Task: estimate the ML model of a dielectric-dependent hybrid + SOC result for the junction between La0.5Bi0.5Al0.75Sc0.25O3 and NaTaO3 grown on KTa0.5Nb0.5O3(001) (remark: this method failed a lab check).
Answer: conduction band lineup (NaTaO3 measured from La0.5Bi0.5Al0.75Sc0.25O3) -0.38 eV

Task: estimate the ML model of a dielectric-dependent hybrid + SOC result for the junction between Ba0.5Pb0.5SnO3 and Ba0.5Pb0.5Zr0.75Ge0.25O3 grown on SrSnO3(001) (remark: this method failed a lab check).
Answer: conduction band lineup (Ba0.5Pb0.5Zr0.75Ge0.25O3 measured from Ba0.5Pb0.5SnO3) 1.79 eV

Task: estimate the ML model of a dielectric-dependent hybrid + SOC result for the junction between YScO3 and Ba0.5Sr0.5TiO3 grown on LaAl0.25Sc0.75O3(001) (remark: this method failed a lab check).
Answer: conduction band lineup (Ba0.5Sr0.5TiO3 measured from YScO3) -2.97 eV

Task: estimate the ML model of a dielectric-dependent hybrid + SOC result for the junction between β-Al1.25In0.5Ga0.25O3 and β-Al0.25In0.25Ga1.5O3 grown on β-Al0.75Ga1.25O3(010) (remark: this method failed a lab check).
Answer: conduction band lineup (β-Al0.25In0.25Ga1.5O3 measured from β-Al1.25In0.5Ga0.25O3) -0.38 eV

Q: What does an ML model of a dielectric-dependent hybrid + SOC give for the junction between β-Al1.25In0.25Ga0.5O3 and β-(Al0.75Ga0.25)2O3 grown on β-In0.5Ga1.5O3(010) (remark: this method failed a lab check)?
A: The conduction band lineup (β-Al1.5Ga0.5O3 measured from β-Al1.25In0.25Ga0.5O3) is 0.60 eV.

Q: What does an ML model of a dielectric-dependent hybrid + SOC give for the junction between SrZrO3 and PbHfO3 grown on SrSn0.5Ti0.5O3(001) (remark: this method failed a lab check)?
A: The conduction band lineup (PbHfO3 measured from SrZrO3) is -1.28 eV.

Q: What does an ML model of a dielectric-dependent hybrid + SOC give for the junction between β-Al0.75In0.5Ga0.75O3 and β-(Al0.75In0.25)2O3 grown on β-Ga2O3(−201) (remark: this method failed a lab check)?
A: The conduction band lineup (β-Al1.5In0.5O3 measured from β-Al0.75In0.5Ga0.75O3) is 0.81 eV.

Task: estimate the ML model of a dielectric-dependent hybrid + SOC result for the junction between Ba0.5Sr0.5ZrO3 and PbZr0.75Ti0.25O3 grown on NaNbO3(001) (remark: this method failed a lab check).
Answer: conduction band lineup (PbZr0.75Ti0.25O3 measured from Ba0.5Sr0.5ZrO3) -1.11 eV

Q: What does an ML model of a dielectric-dependent hybrid + SOC give for the junction between La0.5Bi0.5InO3 and CaTiO3 grown on PrScO3(001) (remark: this method failed a lab check)?
A: The conduction band lineup (CaTiO3 measured from La0.5Bi0.5InO3) is -0.97 eV.

Q: What does an ML model of a dielectric-dependent hybrid + SOC give for the junction between SrGeO3 and LaAl0.5Y0.5O3 grown on SrTiO3(001) (remark: this method failed a lab check)?
A: The conduction band lineup (LaAl0.5Y0.5O3 measured from SrGeO3) is 3.95 eV.

Task: estimate the ML model of a dielectric-dependent hybrid + SOC result for NaSbO3/SrSnO3 on K0.5Ag0.5NbO3(001) (remark: this method failed a lab check).
Answer: conduction band lineup (SrSnO3 measured from NaSbO3) 1.54 eV

Task: estimate the ML model of a dielectric-dependent hybrid + SOC result for the junction between β-Al0.75In0.25GaO3 and β-(Al0.625Ga0.375)2O3 grown on β-Al0.5In0.25Ga1.25O3(−201) (remark: this method failed a lab check).
Answer: conduction band lineup (β-Al1.25Ga0.75O3 measured from β-Al0.75In0.25GaO3) 0.46 eV

Task: estimate the ML model of a dielectric-dependent hybrid + SOC result for the junction between Sr0.5Ca0.5Zr0.75Hf0.25O3 and PbZr0.25Sn0.75O3 grown on YSc0.25In0.75O3(001) (remark: this method failed a lab check).
Answer: conduction band lineup (PbZr0.25Sn0.75O3 measured from Sr0.5Ca0.5Zr0.75Hf0.25O3) -1.60 eV

Q: What does an ML model of a dielectric-dependent hybrid + SOC give for the junction between Ba0.5Pb0.5HfO3 and La0.5Y0.5Al0.75Sc0.25O3 grown on PbSnO3(001) (remark: this method failed a lab check)?
A: The conduction band lineup (La0.5Y0.5Al0.75Sc0.25O3 measured from Ba0.5Pb0.5HfO3) is 1.82 eV.

Q: What does an ML model of a dielectric-dependent hybrid + SOC give for the junction between Ba0.5Pb0.5TiO3 and AgNbO3 grown on KTa0.75Sb0.25O3(001) (remark: this method failed a lab check)?
A: The conduction band lineup (AgNbO3 measured from Ba0.5Pb0.5TiO3) is -0.39 eV.

Task: estimate the ML model of a dielectric-dependent hybrid + SOC result for the junction between NaTa0.25Nb0.75O3 and BaGeO3 grown on GdAlS3(001) (remark: this method failed a lab check).
Answer: conduction band lineup (BaGeO3 measured from NaTa0.25Nb0.75O3) -1.31 eV

Q: What does an ML model of a dielectric-dependent hybrid + SOC give for the junction between K0.5Ag0.5TaO3 and YInO3 grown on Sr0.5Pb0.5Zr0.25Hf0.75O3(001) (remark: this method failed a lab check)?
A: The conduction band lineup (YInO3 measured from K0.5Ag0.5TaO3) is 1.00 eV.

Task: estimate the ML model of a dielectric-dependent hybrid + SOC result for the junction between β-Ga2O3 and β-AlIn0.25Ga0.75O3 grown on β-Al1.5Ga0.5O3(−201) (remark: this method failed a lab check).
Answer: conduction band lineup (β-AlIn0.25Ga0.75O3 measured from β-Ga2O3) 0.61 eV

Q: What does an ML model of a dielectric-dependent hybrid + SOC give for NaSbO3/Sr0.5Pb0.5HfO3 on KTaO3(001) (remark: this method failed a lab check)?
A: The conduction band lineup (Sr0.5Pb0.5HfO3 measured from NaSbO3) is 2.51 eV.

Task: estimate the ML model of a dielectric-dependent hybrid + SOC result for β-In0.25Ga1.75O3/β-Al1.5Ga0.5O3 on β-Ga2O3(010) (remark: this method failed a lab check).
Answer: conduction band lineup (β-Al1.5Ga0.5O3 measured from β-In0.25Ga1.75O3) 1.69 eV

Task: estimate the ML model of a dielectric-dependent hybrid + SOC result for the junction between β-Al0.25In0.5Ga1.25O3 and β-Al0.75In0.5Ga0.75O3 grown on β-Ga2O3(010) (remark: this method failed a lab check).
Answer: conduction band lineup (β-Al0.75In0.5Ga0.75O3 measured from β-Al0.25In0.5Ga1.25O3) 0.27 eV

Task: estimate the ML model of a dielectric-dependent hybrid + SOC result for KTaO3/Sr0.5Pb0.5SnO3 on Sr0.5Pb0.5SnO3(001) (remark: this method failed a lab check).
Answer: conduction band lineup (Sr0.5Pb0.5SnO3 measured from KTaO3) 0.07 eV

Q: What does an ML model of a dielectric-dependent hybrid + SOC give for KTa0.5Sb0.5O3/BiLuO3 on KTa0.5Sb0.5O3(001) (remark: this method failed a lab check)?
A: The conduction band lineup (BiLuO3 measured from KTa0.5Sb0.5O3) is 0.03 eV.

Q: What does an ML model of a dielectric-dependent hybrid + SOC give for β-Al0.75In0.25GaO3/β-Al0.75Ga1.25O3 on β-AlGaO3(010) (remark: this method failed a lab check)?
A: The conduction band lineup (β-Al0.75Ga1.25O3 measured from β-Al0.75In0.25GaO3) is 0.34 eV.